Machine-learning estimates, not calculations

| formula | system | theory | result |
|---|---|---|---|
| polar orthorhombic HfO2 | Na_i defect paired with an interstitial Cr atom at nearest-neighbour distance | surrogate HSE06 | pair binding energy (Cr_i(+2) + Na_i(+1) → Cr_i–Na_i(+3)) -0.15 eV |
| 3C-SiC | Si vacancy in the first coordination shell of Cl on the C sublattice | ML-estimated HSE06 | binding energy evaluated at the valence band's top 2.94 eV |
| germanium | silicon replacing a germanium atom beside ruthenium on the germanium site | ML-estimated HSE06 | neutral-state association energy -0.01 eV |
| corundum (Al2O3) | Sn_Al-Co_i complex | estimated HSE06 | binding energy with pair and constituents neutral 2.21 eV |